# Output of a DFT surrogate for possibly hypothetical materials

Calculations on tetragonal K₈OSe₃ in I4/mmm with ML-r2SCAN yield a vt of 2.1 km/s. Calculations on tetragonal Hf₃ScZn₂ in P4/mmm with ML-r2SCAN yield a vt of 2.2 km/s. With ML-r2SCAN, we obtain for ZrSc2V3Ge3 in I4mm a vt of 3.4 km/s. Calculations on Ba2MnTeSe2 in Pnma with ML-r²SCAN+rVV10 yield a vt of 2.0 km/s. With ML-r2SCAN, we obtain for Fe2Cu2ZrO4S2 in Cmc21 a vt of 2.8 km/s. With ML-r2SCAN, we obtain for monoclinic NdP₅ in P2₁/m a vt of 3.1 km/s. With ML-r2SCAN, we obtain for tetragonal Ir₂MgAl in I4/mmm a vt of 3.0 km/s. Calculations on hexagonal DyPtPb in P6₃mc with ML-r2SCAN yield a vt of 1.7 km/s. With ML-r²SCAN+U, we obtain for triclinic PbLaFeWO₆ in P1 a vt of 2.4 km/s. Calculations on monoclinic KGaS₃ in P2₁/c with ML-r²SCAN+rVV10 yield a vt of 1.9 km/s. Calculations on monoclinic Lu₃Sc₉Se₁₆ in C2/m with ML-r2SCAN yield a vt of 2.7 km/s. Calculations on rhombohedral Sc₂Ga₇Sn₁₂BiSb₁₄Te₈ in R3̄m with ML-r²SCAN+rVV10 yield a vt of 2.1 km/s. Calculations on orthorhombic O₄IrAl₃ in Pmmm with ML-r2SCAN yield a vt of 4.3 km/s. Calculations on triclinic Ba₄Sr₂Zn₄GaSi₂ in P1 with ML-r2SCAN yield a vt of 1.8 km/s. Calculations on orthorhombic Co₃CrMg₄ in Pmmm with ML-r2SCAN yield a vt of 3.4 km/s. Calculations on triclinic RhV₃(PO₄)₆ in P1 with ML-r²SCAN+U yield a vt of 3.7 km/s.